Machine-learning estimates, not calculations

With ML-hybrid DFT (HSE06), we obtain for a complex of vanadium in an interstitial position and a substitutional niobium impurity at the tin site in rutile O2Sn (space group P4_2/mnm) a binding energy ((Nb_Sn-vanadium_i)²⁺ from Nb_Sn⁺ + vanadium_i⁺, energy released on pairing) of -0.07 eV.
Calculations on N on Si's site next to S on N's site in beta-Si3N4 with ML-predicted HSE06 yield a defect-pair binding energy for N_Si(-2) + S_N(+1) → N_Si–S_N(-1) of 4.09 eV.
Calculations on the first-neighbour pair formed by substitutional Ag on the Zr site and a single S atom replacing O in HfZrO4 (space group Pc) (an ordered alloy) with estimated HSE06 yield a binding energy (positive if they attract) (Ag_Zr(-1) + S_O(+4) → Ag_Zr–S_O(+3)) of 3.78 eV.
With estimated HSE06, we obtain for Al in place of one Si atom paired with interstitial Co in 4H-SiC (space group P63mc) an energy released by the reaction Al_Si(-1) + Co_i(+2) → Al_Si–Co_i(+1) of 1.36 eV.
Calculations on C on N's site next to Y on Ga's site in wurtzite GaN (space group P63mc) with estimated HSE06 yield a binding energy (positive if they attract) (Fermi level at the conduction band's bottom) of -0.43 eV.
Calculations on a complex of an As atom occupying a Cu site and In in place of one Cu atom in cuprite Cu2O with estimated HSE06 yield a pair binding energy (As_Cu(0) + In_Cu(0) → As_Cu–In_Cu(0)) of 0.19 eV.
With estimated HSE06, we obtain for a single C atom replacing O with one Fe atom in an interstitial position as its nearest neighbour in HfO2 (space group Pca21) a pair binding energy for a Fermi level at the host's own trapped hole's level of -3.83 eV.
With surrogate HSE06, we obtain for N on the Al sublattice as a nearest neighbour of Cl substituting for N in 2H-AlN a complex binding energy, Cl_N(+2) + N_Al(-2) → Cl_N–N_Al(0) of 4.66 eV.
Calculations on the nearest-neighbour configuration of the Hf-on-Al substitution and a single Li atom replacing La in rhombohedral LaAlO3 (space group R-3c) with ML-estimated HSE06 yield a fixed-charge binding energy for Hf_Al(+1) + Li_La(0) → Hf_Al–Li_La(+1) of 0.48 eV.
Calculations on the Mo_Zr-S_O complex in monoclinic ZrO2 with ML-HSE06 yield a binding energy (positive if they attract) (Mo_Zr(-1) + S_O(-1) → Mo_Zr–S_O(-2)) of 0.77 eV.
Calculations on the Co interstitial as a nearest neighbour of Zn on the Ga sublattice in β-Ga2O3 with ML-HSE06 yield a binding energy associated with Zn_Ga(-1) + Co_i(+2) → Zn_Ga–Co_i(+1) of 1.2 eV.
With ML-estimated HSE06, we obtain for the nearest-neighbour pair of substitutional Si on the Al site and Li at a site normally held by Al in α-Al2O3 a defect-pair binding energy for Li_Al(+1) + Si_Al(+1) → Li_Al–Si_Al(+2) of 0.09 eV.
With estimated HSE06, we obtain for the Ni interstitial next to a single O vacancy in alpha-quartz GeO2 (space group P3121) a fixed-charge binding energy (q = 0) of 0.46 eV.
Calculations on substitutional nickel on the tungsten sublattice paired with tin substituting for tungsten in 2H-WSe2 (space group P63/mmc) with surrogate HSE06 yield a fixed-charge binding energy for Ni_W(0) + Sn_W(0) → Ni_W–Sn_W(0) of 0.07 eV.
Calculations on one Mn atom in an interstitial position and interstitial N side by side in diamond cubic Si (space group Fd-3m) with surrogate HSE06 yield a Fermi-level-dependent binding energy at mid-gap of 2.12 eV.
Calculations on a complex of a nitrogen atom occupying an oxygen site and antimony at a magnesium site in rock-salt MgO with surrogate HSE06 yield an association energy for N_O(-1) + Sb_Mg(+3) → N_O–Sb_Mg(+2) of 2.92 eV.
With ML-estimated HSE06, we obtain for a vacancy of Si next to interstitial Cu in Si2N2O (space group Cmc21) a binding energy of the neutral pair of 6.03 eV.
With surrogate HSE06, we obtain for Fe on In's site next to interstitial H in bixbyite In2O3 a binding energy for E_F pinned at mid-gap of 0.13 eV.
With ML-estimated HSE06, we obtain for Al replacing a La atom paired with a Be atom at an interstitial site in hexagonal La2O3 (space group P-3m1) a reaction energy gain for Al_La(0) + Be_i(0) → Al_La–Be_i(0) of 0.58 eV.
With surrogate HSE06, we obtain for the V_S-Cu_i complex in 2H-MoS2 a complex binding energy, v_S(-1) + Cu_i(+1) → v_S–Cu_i(0) of 1.44 eV.
Calculations on a complex of the O monovacancy and Cu at an interstitial site at nearest-neighbour separation in alpha-quartz SiO2 (space group P3221) with surrogate HSE06 yield a binding energy of the complex formed via v_O(0) + Cu_i(0) → v_O–Cu_i(0) of 1.78 eV.
With ML-predicted HSE06, we obtain for an empty Ti lattice site and an interstitial Fe atom side by side in rutile TiO2 an energy released by the reaction v_Ti(0) + Fe_i(+2) → v_Ti–Fe_i(+2) of 1.58 eV.
Calculations on a complex of a Mg_Ga substitution and a Nb_Ga substitution in zinc-blende GaP with estimated HSE06 yield an energy lowering upon pairing, Mg_Ga(-1) + Nb_Ga(+1) → Mg_Ga–Nb_Ga(0) of 0.42 eV.
Calculations on the nearest-neighbour configuration of a single Co interstitial and the Al_Ga substitutional defect in zinc-blende GaAs with surrogate HSE06 yield a binding energy of the complex formed via Al_Ga(0) + Co_i(+1) → Al_Ga–Co_i(+1) of 0.03 eV.
With surrogate HSE06, we obtain for the La_In-Li_Ga pair in InGaZnO4 (space group P2/m) (an ordered alloy) a binding energy (attraction positive) for La_In(0) + Li_Ga(-2) → La_In–Li_Ga(-2) of 0.1 eV.
Calculations on a nearest-neighbor pair of a nitrogen interstitial and copper on the beryllium site in wurtzite BeO (space group P63mc) with ML-predicted HSE06 yield an association energy for Cu_Be(0) + N_i(0) → Cu_Be–N_i(0) of 1.03 eV.
Calculations on interstitial Cu next to interstitial H in diamond-cubic Ge (space group Fd-3m) with surrogate HSE06 yield a binding energy (positive if they attract) (Cu_i(+1) + H_i(-1) → Cu_i–H_i(0)) of 1 eV.
With surrogate HSE06, we obtain for the first-neighbour pair formed by Mg substituting for Ga and Si at a site normally held by Sb in zinc-blende GaSb (space group F-43m) an energy released by the reaction Mg_Ga(-1) + Si_Sb(-1) + h⁺ → Mg_Ga–Si_Sb(-1) of -0.04 eV.
With ML-predicted HSE06, we obtain for the B_Ge-Zn_Si pair in zinc-blende SiGe (an ordered alloy) a E_B (neutral) of 0.16 eV.
Calculations on Be on the B sublattice adjacent to the Y_B substitutional defect in cubic BAs (space group F-43m) with surrogate HSE06 yield a binding energy of the complex formed via Be_B(-1) + Y_B(0) + h⁺ → Be_B–Y_B(0) of 0.32 eV.